LaTa<sub>10</sub>Zn<sub>2</sub>Pd<sub>2</sub>W<sub>8</sub> [P4/mmm]
functional: ML-DFT (r2SCAN)
interband ε2 (0.5 eV): 80

Mg6ZrTi4N8 [Pmmm]
functional: ML-DFT (r2SCAN)
interband ε2 (0.5 eV): 28

Zn<sub>6</sub>SnGa<sub>12</sub> [R-3]
functional: ML-DFT (r2SCAN)
interband ε2 (0.5 eV): 224

BaCa3Ni8P8 [P4/nmm]
functional: ML-DFT (r2SCAN)
interband ε2 (0.5 eV): 62

Tm<sub>5</sub>Ni<sub>2</sub>Bi [I4/mcm]
functional: ML-DFT (r2SCAN)
interband ε2 (0.5 eV): 66

Sc<sub>2</sub>Ru<sub>3</sub>In [Cccm]
functional: ML-DFT (r2SCAN)
interband ε2 (0.5 eV): 79

Gd<sub>2</sub>Sc [Pnma]
functional: ML-DFT (r2SCAN)
interband ε2 (0.5 eV): 47

Ca3ZnAg2 [P4/mmm]
functional: ML-DFT (r2SCAN)
interband ε2 (0.5 eV): 24

Mn<sub>2</sub>InB<sub>2</sub> [I4/mmm]
functional: ML-DFT (r2SCAN)
interband ε2 (0.5 eV): 37

MgTa<sub>4</sub>Au<sub>5</sub> [P4/mmm]
functional: ML-DFT (r2SCAN)
interband ε2 (0.5 eV): 70

Sr<sub>4</sub>Mg<sub>3</sub>Sn<sub>3</sub>GeAsPd<sub>8</sub> [P-4m2]
functional: ML-DFT (r2SCAN)
interband ε2 (0.5 eV): 77

Nb4Sn2ScN [P-3m1]
functional: ML-DFT (r2SCAN)
interband ε2 (0.5 eV): 65

AcRhSi3 [C2/m]
functional: ML-DFT (r2SCAN)
interband ε2 (0.5 eV): 54

HoPd16Al12 [I-43m]
functional: ML-DFT (r2SCAN)
interband ε2 (0.5 eV): 108

CaZrHfAg2 [I-4m2]
functional: ML-DFT (r2SCAN)
interband ε2 (0.5 eV): 54

BaNiZnGe<sub>2</sub> [Amm2]
functional: ML-DFT (r2SCAN)
interband ε2 (0.5 eV): 40

ZnZr<sub>4</sub>N<sub>3</sub> [P6<sub>3</sub>/mmc]
functional: ML-DFT (r2SCAN)
interband ε2 (0.5 eV): 59

YZrAl2 [Pmmm]
functional: ML-DFT (r2SCAN)
interband ε2 (0.5 eV): 46

CaLaAl2 [Amm2]
functional: ML-DFT (r2SCAN)
interband ε2 (0.5 eV): 35

Au<sub>5</sub>Ga<sub>2</sub>Sc<sub>4</sub> [C2/m]
functional: ML-DFT (r2SCAN)
interband ε2 (0.5 eV): 68

TbMnSi [P4/nmm]
functional: ML-DFT (r2SCAN)
interband ε2 (0.5 eV): 30

Ca2RbAl [Fm-3m]
functional: ML-DFT (r2SCAN)
interband ε2 (0.5 eV): 36

HfTaIr<sub>3</sub>Rh<sub>3</sub> [Pmmm]
functional: ML-DFT (r2SCAN)
interband ε2 (0.5 eV): 68

Hf<sub>6</sub>IrPt [Pm-3]
functional: ML-DFT (r2SCAN)
interband ε2 (0.5 eV): 78